Estimated by a model fitted to DFT

With surrogate r²SCAN+rVV10, we obtain for the zirconia(110) (Pca21)/bismuth orthosilicate (110) (I-43d) interface an interfacial work of separation of 1.52 J/m2.
Calculations on the dicobalt silicide (100) (Pnma)/Zr2Se(110) (Pnnm) interface with surrogate r²SCAN+rVV10 yield an interfacial work of separation of 4.5 J/m2.
Calculations on Pm-3m TiTc(100) on I41/amd CaCrO4(110) with surrogate r²SCAN+rVV10 (remark: this method failed a lab check: work of separation) yield an interfacial work of separation of 2.31 J/m2.
With surrogate r²SCAN+rVV10, we obtain for P63/mmc Co(0001) on F-43m ScAuSn(100) (remark: this method failed a lab check: work of separation) an interfacial work of separation of 2.89 J/m2.